# Learned estimates of DFT results for known or invented materials

Q: What does ML-r²SCAN+U shifted to the HSE06 gap give for Sr$_3$NiO$_4$ [C2/m, No. 12]?
A: The birefringence at a wavelength of 589 nm is 0.082.

Task: estimate the ML-r²SCAN shifted to the HSE06 gap result for CuCrSnSe$_4$ [Imma, No. 74].
Answer: birefringence at a wavelength of 589 nm 0.234

Task: estimate the ML-r²SCAN+rVV10 shifted to the HSE06 gap result for La$_5$H$_{13}$KN$_2$O$_9$P$_2$ [P$\bar{1}$, No. 2].
Answer: birefringence at a wavelength of 589 nm 0.028

Q: What does ML-r²SCAN+rVV10 shifted to the HSE06 gap give for CoCS$_2$N [Cm, No. 8]?
A: The birefringence at a wavelength of 589 nm is 1.05.

Q: What does ML-r²SCAN shifted to the HSE06 gap give for Ca3NbZn2HO8 [Pnnm]?
A: The birefringence at a wavelength of 589 nm is 0.028.

Q: What does ML-r²SCAN shifted to the HSE06 gap give for Na2VO3F [I4mm]?
A: The birefringence at a wavelength of 589 nm is 0.26.

Q: What does ML-r²SCAN+rVV10 shifted to the HSE06 gap give for Sb$_2$AsPb$_9$Br$_9$O$_{12}$ [P2$_1$, No. 4]?
A: The birefringence at a wavelength of 589 nm is 0.049.

Task: estimate the ML-r²SCAN shifted to the HSE06 gap result for TlInF6 [P-1].
Answer: birefringence at a wavelength of 589 nm 0.0233

Q: What does ML-r²SCAN shifted to the HSE06 gap give for CsBiPd2F8 [I422]?
A: The birefringence at a wavelength of 589 nm is 0.064.

Q: What does ML-r²SCAN+rVV10 shifted to the HSE06 gap give for Ba$_2$SbO$_2$SeI [P2$_1$/m, No. 11]?
A: The birefringence at a wavelength of 589 nm is 0.189.

Task: estimate the ML-r²SCAN shifted to the HSE06 gap result for LiCr4GaSe2O14 [Cm].
Answer: birefringence at a wavelength of 589 nm 0.100

Task: estimate the ML-r²SCAN shifted to the HSE06 gap result for Be2(BO3)I [R-3c].
Answer: birefringence at a wavelength of 589 nm 0.116